Rough figures, taken from calculations and perturbed at random

Task: estimate the approximate HSE06 result for Sr in place of one Hf atom paired with Sr on the Hf site in polar orthorhombic HfO2 (remark: the host may rearrange around Sr_Hf–Sr_Hf(+2); the host may rearrange around Sr_Hf(+1)).
Answer: charge-conserving binding energy for Sr_Hf(+1) + Sr_Hf(+1) → Sr_Hf–Sr_Hf(+2) -0.02 eV

Task: estimate the approximate HSE06 result for La on Hf's site next to a vacancy of O in Hf0.5Zr0.5O2 in hafnia's polar orthorhombic form, with Hf and Zr in alternate (001) planes.
Answer: binding energy (positive if they attract) (La_Hf(-1) + v_O(-1) → La_Hf–v_O(-2)) 0.38 eV

Q: What does approximate HSE06 give for the N-on-O substitution as a nearest neighbour of a vacancy left by a missing O atom in alpha-quartz SiO2 (remark: N_O–v_O(0) has rearranged away from the named sites)?
A: The binding energy associated with N_O(0) + v_O(0) → N_O–v_O(0) is 1.92 eV.

Task: estimate the approximate HSE06 result for a complex of N in place of one O atom and Si at a Zr site in baddeleyite (ZrO2).
Answer: binding energy (positive if they attract) (between neutral defects) 1.22 eV

Q: What does approximate HSE06 give for a complex of Ge at an Al site and Y on the Al site in α-Al2O3?
A: The binding energy for Ge_Al(-1) + Y_Al(0) → Ge_Al–Y_Al(-1) is 0.04 eV.

Task: estimate the approximate HSE06 result for the Al_Si-Zn_Si complex in diamond cubic Si.
Answer: complex binding energy with E_F at the valence band's top 1.12 eV

Q: What does approximate HSE06 give for a complex of Sc in place of one Al atom and Zr at an Al site in wurtzite AlN?
A: The ε(0/-1) − E_V is 4.65 eV.

Q: What does approximate HSE06 give for the C_Si-Si_C pair in 4H-SiC?
A: The complex binding energy, C_Si(0) + Si_C(+1) → C_Si–Si_C(+1) is 2.46 eV.

Q: What does approximate HSE06 give for the Na_Zn-S_O complex in wurtzite ZnO (remark: a level of Na_Zn may be missing)?
A: The binding energy associated with Na_Zn(-1) + S_O(0) → Na_Zn–S_O(-1) is -0.67 eV.

Q: What does approximate HSE06 give for Y on La's site next to Zr on La's site in A-type La2O3 (remark: a level of Zr_La(0) may be missing)?
A: The binding energy (positive if they attract) (between neutral defects) is -0.18 eV.

Task: estimate the approximate HSE06 result for Mg at a site normally held by Si as a nearest neighbour of one Mg atom in place of a host Si atom in beta-Si3N4 [P63/m].
Answer: binding energy of the complex formed via Mg_Si(-1) + Mg_Si(-1) → Mg_Si–Mg_Si(-2) 0.22 eV

Task: estimate the approximate HSE06 result for Ti on the Ga sublattice immediately neighbouring Al substituting for Ga in β-Ga2O3.
Answer: reaction energy gain for Al_Ga(0) + Ti_Ga(+1) → Al_Ga–Ti_Ga(+1) 0.31 eV

Task: estimate the approximate HSE06 result for the 1NN complex of one Al atom in place of a host Ga atom with a single In atom replacing Ga in wurtzite GaN.
Answer: charge-neutral pair binding energy -0.28 eV

Task: estimate the approximate HSE06 result for C occupying one B site and one N atom in place of a host B atom on neighbouring sites in bulk hexagonal BN (remark: some electrons of C_B–N_B(-2) may be the host's own).
Answer: transition level for -1/-2 relative to the VBM 5.03 eV

Q: What does approximate HSE06 give for a single S atom replacing As adjacent to the Te_As substitutional defect in In0.5Ga0.5As, with In and Ga in alternate (001) planes (the real alloy is mostly random)?
A: The binding energy when E_F lies at the valence band's top is -0.05 eV.

Q: What does approximate r2SCAN give for the -1 state of Cl in interstitial configuration in anatase TiO2?
A: The kinetic barrier to long-range diffusion (within the (0 0 1) plane) is 0.46 eV.